# Values estimated by a neural network for known or invented materials (not simulated directly)

compound & space group & case & functional & migration barrier [eV] \\
\hline
AlNaGe2Si & P3m1 & Na vacancy diffusion, path: the easiest & ML-r²SCAN on a learned potential's paths & 0.48 \\
ZnPtRhNi & I-4m2 & diffusion of interstitial Rh, path: the easiest & ML-r²SCAN on a learned potential's paths & 0.40 \\
ThCrS3 & P1 & diffusion of interstitial S, path: the easiest & ML-HSE06 on a learned potential's paths & 0.67 \\
As6PdSe2 & P-62m & Se vacancy diffusion, path: the easiest & ML-r²SCAN on a learned potential's paths & 1.11 \\
CaZrO3 & Pm-3m & Ca migration by the vacancy mechanism, charge: 2, path: the easiest & ML-HSE06 on a learned potential's paths & 1.80 \\
Co2La3Ge7 & Cmmm & Ge vacancy diffusion, path: the easiest & ML-r²SCAN on a learned potential's paths & 0.90 \\
V3Cu2O6 & P-1 & diffusion of interstitial vanadium, ion charge: 1, path: the easiest & ML-r²SCAN on a learned potential's paths & 1.08 \\
tin (Sn) & R-3m & diffusion of interstitial Sn, path: the easiest & ML-r²SCAN+rVV10 on a learned potential's paths & 0.08 \\
Ni4SrS8 & R-3m & S vacancy diffusion, ion charge: -2, path: the easiest & ML-r²SCAN+U on a learned potential's paths & 1.24 \\
zirconium disilicide (ZrSi2) & P6_222 & diffusion of interstitial Si, path: the easiest & ML-r²SCAN on a learned potential's paths & 0.41 \\
Ir4MgBa2Si4 & Cmcm & Ba vacancy diffusion, path: the easiest & ML-r²SCAN on a learned potential's paths & 0.88 \\
ordered Zr0.25Hf0.75Sb & Pm-3m & Sb vacancy diffusion, path: the easiest & ML-r²SCAN on a learned potential's paths & 1.52 \\
NiCo8Al5La & Cmcm & diffusion of interstitial Ni, path: the easiest & ML-r²SCAN on a learned potential's paths & 0.68 \\
perovskite holmium cobaltite & - & Co vacancy diffusion, ion charge: 2, path: the easiest & ML-HSE06 on a learned potential's paths & 2.73 \\
orthorhombic perovskite yttrium indium oxide & - & Y vacancy diffusion, ion charge: 3, path: the easiest & ML-r²SCAN on a learned potential's paths & 2.85 \\
VTiNaS4 & Cm & diffusion of interstitial S, path: the easiest & ML-r²SCAN on a learned potential's paths & 0.42 \\
monocalcium aluminate (CaAl2O4) & Pnma & diffusion of interstitial Ca, ion charge: 2, path: the easiest & ML-r²SCAN on a learned potential's paths & 2.50 \\
ZnBaOSe & R3m & O vacancy diffusion, path: the easiest & ML-r²SCAN+rVV10 on a learned potential's paths & 0.86 \\
Li2Bi2(SO3)3F2 & Cm & F migration by the vacancy mechanism, charge: -1, path: the easiest & ML-r²SCAN on a learned potential's paths & 0.63 \\
Ga2Pt3Ni3 & Pmmm & diffusion of interstitial Ga, path: the easiest & ML-r²SCAN on a learned potential's paths & 0.64 \\
Al8As7P & F-43m & Al migration by the vacancy mechanism, charge: 3, path: the easiest & ML-r²SCAN+rVV10 on a learned potential's paths & 1.92 \\
RuSc5 & C2/m & diffusion of interstitial Sc, path: the easiest & ML-r²SCAN on a learned potential's paths & 0.40 \\
V2Al7Be2CsO18 & R-3m & diffusion of interstitial Cs, ion charge: 2, path: the easiest & ML-r²SCAN on a learned potential's paths & 0.99 \\
nickel pyrovanadate (Ni2V2O7) & P-1 & Ni vacancy diffusion, ion charge: 2, path: the easiest & ML-r²SCAN on a learned potential's paths & 1.18 \\
vanadium diantimonide (VSb2) & P6_222 & diffusion of interstitial Sb, path: the easiest & ML-r²SCAN on a learned potential's paths & 0.18 \\
Sr3GeSe4 & Pnnm & Sr migration by the vacancy mechanism, charge: 2, path: the easiest & ML-HSE06 on a learned potential's paths & 0.95 \\
Pt10Cu3La3Ba12 & Amm2 & diffusion of interstitial Ba, path: the easiest & ML-r²SCAN on a learned potential's paths & 0.55 \\
BeK2SiS4 & Fddd & diffusion of interstitial S, path: the easiest & ML-HSE06 on a learned potential's paths & 0.56 \\
chalcopyrite copper aluminum ditelluride & - & diffusion of interstitial Cu, ion charge: 1, path: the easiest & ML-r²SCAN on a learned potential's paths & 0.13 \\
C13H15NO3 & Cc & C vacancy diffusion, ion charge: 3, path: the easiest & ML-HSE06 on a learned potential's paths & 0.98 \\
ordered GaSb0.75As0.25 & P-43m & diffusion of interstitial Sb, ion charge: 3, path: the easiest & ML-r²SCAN+rVV10 on a learned potential's paths & 0.62 \\
Pd2Si & Pnnm & Pd migration by the vacancy mechanism, path: the easiest & ML-r²SCAN on a learned potential's paths & 1.10 \\